Machine-learning estimates for known or invented materials

crystal; space group; case; method; remark; result
monolayer MoSSe (Se side down) on TaN(100); -; -; ML-r2SCAN+rVV10; -; unrelaxed work of separation 1.24 J/m²
As2GeLa4S; P2/m, No. 10; -; ML-r2SCAN+rVV10; -; plasma frequency 1.43 eV
amorphous Fe49Ca16Co27Nb8; -; -; ML-r2SCAN meta-GGA; a learned potential made the glass; density 6.18 g/cm³
CoP2Sr2; I4/mmm, No. 139; -; ML-r2SCAN and HSE06; -; electronic permittivity 8.3
LiZnAs21N36; C2/m; (11-1) surface, from the bulk band edges; ML-HSE06 hybrid DFT; -; ionization energy 6.44 eV
YIr2 on Si(111), with segregated Be; -; -; ML-r2SCAN meta-GGA; -; interface energy -0.20 J/m²
FeRuScSi2; I-4m2, No. 119; -; ML-r2SCAN meta-GGA; -; plasma frequency 3.09 eV
GaMn2Pd9; P4/mmm, No. 123; -; ML-r2SCAN meta-GGA; -; bulk modulus 166 GPa